All results below come from a machine-learned surrogate that estimates what the named method would give; none is a calculation or measurement. Some random noise has been added.

The ML-predicted HSE06 pairing energy (isolated neutral defects minus neutral pair, positive if bound) for the 1NN complex of a vacancy left by a missing Te atom with a single vanadium atom replacing Zn in zinc-blende ZnTe is about 0.42 eV.
This section concerns V-ended SrVO3(001) (cubic perovskite structure) covered first with 0.89 ML of B and then with V(110) (remark: this method has passed no lab check, and failed one on pairs that react), whose separation energy per unit area (after relaxation, impurity kept on the side that minimizes the energy) in ML-predicted r2SCAN+rVV10 is 2.2 J/m².
If you need the relaxed separation work for the Y(0001)/β-YF3-type YF3(010) boundary decorated with 9.9e14 Cl atoms per square centimetre (remark: this method failed a lab check: a work of adhesion's change between two substrates), ML-predicted r2SCAN+rVV10 gives about 0.4 J/m2.
What does ML-predicted r2SCAN give for the relaxed separation work of the Nb(110)/Ta-ended TaN(0001) (tungsten carbide structure) interface after the addition of H impurities at 5.2e14 cm⁻² (remark: not checked against measurements)? 4.5 J/m2.
For reference, the ML-predicted r2SCAN segregation energy per dopant atom for Sb at a site normally held by Si at the plane of contact between Pd and SiGe(110) (remark: an idealized interface) is about -1.1 eV.
